About these data: all values are estimated by a machine-learned model of the named method and are neither calculated nor measured. Some random noise has been added.

In the case of a complex of interstitial Pt and the vanadium-on-Si substitution at nearest-neighbour separation in silicon (remark: all defects neutral), the binding energy from ML-estimated HSE06 is 1.2 eV.
Going by ML-estimated HSE06, the defect-pair binding energy for germanium containing one Cu atom in an interstitial position and substitutional Sb on the Ge site as nearest neighbours (remark: all defects neutral) should be 0.2 eV.
For In (body-centred tetragonal) on Ge(111) with the S interstitial at the interface (remark: an idealized interface), ML-estimated r2SCAN gives the best-site segregation energy (interface minus semiconductor interior) as about -2.5 eV.
For a system consisting of the Ir(001)/Al2O3(100) (β-gallia structure) interface after the addition of F at a dose of 4.6e14 cm^-2 (remark: not checked against measurements), the ML-estimated r2SCAN relaxed film-substrate work of separation is about 0.14 J/m².
In the case of the 1NN complex of an interstitial vanadium atom with the Mn_Ge substitutional defect in germanium, the pair stabilization energy (energy saved by combining two neutral defects into a neutral complex) from ML-estimated HSE06 is 3.0 eV.
When a layer of CuAu(101) on a substrate of SiC(11-20) (4H structure) with N at a dose of 1.0e15 cm^-2 sandwiched between them (remark: this method failed its lab check) is treated with ML-estimated r2SCAN+rVV10, the work of separation (relaxed separated slabs minus the joined interface, per unit area, with the impurity on its preferred side) is 1.8 J/m2.
The entry for the Pt(111)/Al2SiO5(001) (andalusite structure) interface with B at a coverage of 0.88 ML (remark: this method failed a lab check: a work of adhesion's change between two substrates) records the ML-estimated r2SCAN+rVV10 interfacial work of separation as 1.6 J/m².
The work of separation (relaxed separated slabs minus the joined interface, per unit area, with the impurity on its preferred side) for CuZn(110) in contact with wurtzite-type GaN(10-10) across an interface containing O at a dose of 4.1e14 cm^-2 (remark: not checked against measurements), according to ML-estimated r2SCAN, is 1.34 J/m².
With ML-estimated HSE06, the pairwise binding energy for a defect pair in hexagonal La2O3 with Mn substituting for La next to the Ti interstitial (remark: all defects neutral) is 3.8 eV.
ML-estimated r2SCAN | W(110) on WC-ended ζ-Fe2N-type W2C(110) with a sheet density of 1.1e15 F atoms per cm² trapped beneath the film (remark: not checked against measurements) | relaxed separation energy per unit area | about 0.8 J/m²
When the interface between Ta(110) and rock salt-type NaCl(001) containing an amount of F equivalent to 0.85 ML (remark: this method failed a lab check: a work of adhesion's change between two substrates) is treated with ML-estimated r2SCAN+rVV10, the relaxed work of separation is 0.3 J/m2.
In the case of the 1NN complex of a single Fe atom replacing Si with an interstitial O atom in SiGe, ordered as zinc blende (the real alloy is random) (remark: all defects neutral), the pairwise binding energy from ML-estimated HSE06 is 0.6 eV.
Evaluating the defect-pair binding energy (all species neutral, positive for attraction) for Sb occupying one O site and the Bi-on-La substitution side by side in La2O3 (P-3m1) with ML-estimated HSE06 gives about 3.4 eV.
[ML-estimated HSE06] The binding energy (drop in energy from two distant neutral defects to one neutral pair) for Si at a site normally held by O and substitutional Bi on the O site on neighbouring sites in bixbyite Sc2O3 is 1.76 eV.
In this work, the relaxed work of separation for the W(110)/rock salt-type TiN(001) junction incorporating 8.4e14 atoms/cm² of O (remark: this method has passed no lab check, and failed one on pairs that react) at the ML-estimated r2SCAN+rVV10 level is 2.06 J/m2.
Based on ML-estimated r2SCAN+rVV10, the relaxed adhesion energy (work per area to split the interface, minimized over which surface keeps the impurity) for Rh(111) on wurtzite-type ZnO(10-10) with a sheet density of 5.0e14 C atoms per cm² between them (remark: this method failed a lab check: a work of adhesion's change between two substrates) is estimated at 1.9 J/m².
Modelling SiGe with P substituting for Si sitting right next to a single Mn atom replacing Si (remark: all defects neutral) with ML-estimated HSE06, one finds that the binding energy is about 1.6 eV.
Applied to W(110)/TaN-ended Ta2N(10-11) (ε-Fe2N structure) with a sheet density of 1.1e15 O atoms per cm² between film and substrate (remark: not checked against measurements), ML-estimated r2SCAN gives the relaxed work of separation (cost per unit area of detaching the film, with the impurity on the more favourable face) as 1.9 J/m2.
